These calculated values have been blurred a little, so none is exact

Crystal; Symmetry; Case; Theory; Remark; Result
Y2O3; Ia-3; S in interstitial configuration with charge -2, bixbyite; approximate HSE06; In r2SCAN a form with the displaced host atom further from the guest, or the host further rearranged, lies up to 1.1 eV below the lowest compact form; energy barrier for diffusion (excluding formation) (in all three dimensions) 1.53 eV
sinoite (Si2N2O); -; O on N's site next to O on N's site; approximate HSE06; "the host may rearrange around O_N–O_N(0); the host may rearrange around O_N–O_N(-1)"; transition level above valence band (0/-1) 4.9 eV
SnO2; -; Sr_Sn–V_Sn pair with charge -6, rutile; approximate r2SCAN; The guest and the vacancy have formal charges of one sign, so they may repel, and be kept together only by the definition; kinetic barrier to long-range diffusion (in all three dimensions) 2.51 eV
silicon; -; Te substituting for Si next to the In-on-Si substitution; approximate HSE06; -; binding energy (positive if they attract) (between neutral defects) 2.61 eV
bixbyite Sc2O3; -; empty Sc lattice site adjacent to one Mg atom in place of a host Sc atom; approximate HSE06; -; binding energy (positive if they attract) (Mg_Sc(-1) + v_Sc(0) → Mg_Sc–v_Sc(-1)) 0.38 eV
hafnon (HfSiO4); -; Al_Si-P_Si complex; approximate HSE06; -; transition level above valence band (+1/0) 0.42 eV
rhombohedral LaAlO3; -; Cu_int(+1); approximate r2SCAN; -; energy barrier for diffusion (excluding formation) (in all three dimensions) 1.63 eV
HfZrO4; Pc; Ga_Hf-Y_Hf pair, an ordered alloy; approximate HSE06; -; complex binding energy, Ga_Hf(0) + Y_Hf(-1) → Ga_Hf–Y_Hf(-1) 0.15 eV
4H-SiC; P63mc; C on the Si site paired with Cl at a C site; approximate HSE06; C_Si–Cl_C can rearrange into a lower defect; location of ε(+2/+1) above the valence band edge 2.09 eV
zinc-blende GaAs; -; As replacing a Ga atom paired with Te replacing an As atom; approximate HSE06; -; fixed-charge binding energy for As_Ga(0) + Te_As(+1) + e⁻ → As_Ga–Te_As(0) 0.62 eV
monoclinic HfO2; -; 1NN complex of Zr on the Hf sublattice with Sr substituting for Hf; approximate HSE06; -; -1/-2 level below the conduction band minimum 4.57 eV
α-quartz SiO2; -; single C atom replacing O directly beside C occupying one O site; approximate HSE06; "C_O–C_O(-2) has rearranged away from the named sites; C_O–C_O(-4) may not be converged"; -2/-4 ionization level above the VBM 8.21 eV
monoclinic ZrO2; -; H_i interstitial; approximate HSE06; -; location of ε(+1/-1) above the valence band edge 3.94 eV
zinc-blende AlAs; -; Te_As substitutional defect adjacent to a single Te atom replacing As; approximate HSE06; the host may rearrange around Te_As–Te_As(0); neutral complex dissociation energy -0.11 eV
2H-MoS2; P63/mmc; complex of O at a S site and Se substituting for S; approximate HSE06; -; binding energy (positive if they attract) (Fermi level at the conduction band's bottom) -0.08 eV
zinc-blende GaP; -; N_P-H_i pair; approximate HSE06; -; E(0/-1) − E_VBM 1.51 eV
crystalline InGaZnO4, with Ga and Zn ordered in rows; -; complex of W on the In site and Zn at a Ga site; approximate HSE06; -; binding energy in the neutral charge state 2.35 eV
wurtzite AlN; -; Hf_Al-V_Al complex; approximate HSE06; v_Al can rearrange into a lower defect; binding energy with the Fermi level at the valence band's top -0.3 eV
wurtzite GaN; -; P substituting for N beside Ge replacing a Ga atom; approximate HSE06; -; Fermi-level-dependent binding energy at the valence band's top 0.09 eV
WSe2; P63/mmc; Na interstitial in the +1 charge state, bulk 2H; approximate r2SCAN; r2SCAN's barrier changed by -0.11 eV from the smaller supercell to the larger, so it may not be converged in the cell's size; migration barrier (within the (0 0 1) plane) 0.92 eV
zinc-blende ZnS; -; Al_Zn substitution next to chlorine on the sulfur site; approximate HSE06; "Al_Zn–Cl_S(+2) is lower with its parts further apart; the host may rearrange around Al_Zn–Cl_S(0)"; thermodynamic +2/0 level above the valence band 2.35 eV
zinc-blende InP; F-43m; nearest-neighbour pair of the P monovacancy and one Si atom in place of a host In atom; approximate HSE06; -; binding energy of the complex formed via Si_In(+1) + v_P(+2) → Si_In–v_P(+3) -0.65 eV
β-Ga2O3; -; C_O-Mg_Ga complex; approximate HSE06; -; -1/-2 level, VBM-referenced 3.95 eV
rutile TiO2; -; Sc_Ti + V_Ti complex in the -5 charge state; approximate r2SCAN; The guest and the vacancy have formal charges of one sign, so they may repel, and be kept together only by the definition; long-range migration barrier (in all three dimensions) 2.02 eV
CuAu-I ordered InGaAs2; -; V_In defect as a nearest neighbour of Sn on the In sublattice, an ordered alloy; approximate HSE06; "Sn_In–v_In can rearrange into a lower defect; at or just beyond a band edge in HSE06"; +1/0 ionization level above the VBM 0.19 eV
zinc-blende GaSb; F-43m; Te on Sb's site next to a vacancy of Sb; approximate HSE06; "Te_Sb–v_Sb(0) can rearrange into a lower defect; the host may rearrange around Te_Sb–v_Sb(0); Te_Sb–v_Sb can rearrange into a lower defect; v_Sb(-1) can rearrange into a lower defect; v_Sb can rearrange into a lower defect"; binding energy of the 0 complex 1.06 eV
alpha-Al2O3; R-3c; Y_Al-H_i complex; approximate HSE06; -; binding energy of the -1 complex 0.95 eV
cubic diamond (C); -; nearest-neighbour pair of a single S atom replacing C and the N-on-C substitution; approximate HSE06; "N_C–S_C(-1) has rearranged away from the named sites; N_C–S_C(-2) has rearranged away from the named sites; at or just beyond a band edge in HSE06"; ε(-1/-2) above the valence band maximum 5.29 eV
bixbyite In2O3; Ia-3; F_i defect and Ga at a site normally held by In side by side; approximate HSE06; "Ga_In–F_i can rearrange into a lower defect; F_i can rearrange into a lower defect"; complex binding energy, Ga_In(0) + F_i(-1) → Ga_In–F_i(-1) 0.31 eV